Within ML-r2SCAN with HSE06 band edges, Rh2Si on a SiGe (110) substrate (remark: this method failed a lab check) is found to have an E_F − E_v at the interface of 0.30 eV.
Ag4Y5Zn (No. 123) was studied in ML-DFT (r2SCAN), where its reflectance at 550 nm equals 41.6 %.
Within ML-r2SCAN+rVV10, HfS6Zr2 (No. 12) (temperature: 300 K) is found to have a C_v-weighted anharmonic phonon linewidth as % of frequency of 3.29.
C9H7Au7 (Pc) was studied in ML-r2SCAN+rVV10, where its estimated direct-gap volume deformation potential a_V equals 3.12 eV.
Within ML-DFT (r2SCAN), PdPt2Zn (P4/mmm) is found to have a longitudinal elastic wave velocity (v_l) of 4.30 km s⁻¹.
Within ML-DFT (r2SCAN), a neutral missing Rh atom in Cu3RhSi3 (No. 62) (Rh-rich conditions) is found to have an E_f (unrelaxed) of 3.25 eV.
Within ML-DFT (r2SCAN), LaNi2Tl2 (No. 15) is found to have a cohesive energy (E_coh) of 3.63 eV/atom.
Ba4Zn3 (No. 166) was studied in ML-DFT (r2SCAN), where its largest principal plasma frequency equals 3.01 eV.
CaCoAu4Al2 (R-3m) was studied in ML-DFT (r2SCAN), where its ε_2 at 1.5 eV excluding the intraband (Drude) term equals 26.8.
Within ML-DFT (r2SCAN), BNi2Sn2 (No. 164) is found to have a c_V(298 K) of 0.304 J/(g K).
La5MnO7Ti6 (No. 140) was studied in ML-DFT (r2SCAN), where its average interband dielectric loss factor ε″ over the 800–2500 nm band equals 26.9.
Within ML-DFT (r2SCAN), Ga4Si4Sr (No. 97) is found to have a g(E_F) of 0.186 per eV per atom.